1. hexagonal Rb$_2$Fr$_3$AgP$_2$ (space group P6$_3$/mmc): ML-r2SCAN+rVV10 electron effective mass 0.236 m₀
2. Ti(0001) contact to 1L antimonene: ML-r2SCAN+rVV10 with HSE06 band edges (remark: this method failed a lab check) φ$_{Bn}$ 0.84 eV
3. a-SiO$_2$/a-HfO$_2$ (oxide layer: 50% B + 50% In, 3.6×10¹⁴ cations/cm²): ML-DFT-r2SCAN (remark: a learned potential made the glass; this method failed a lab check; the HfO2 is largely crystalline) Vth change -0.122 V
4. amorphous Mg0.9P0.1O1.15 on GaAs: ML-r2SCAN with hybrid band edges, after melting in r2SCAN (remark: this method failed a lab check) conduction band discontinuity (barrier for electrons) 1.92 eV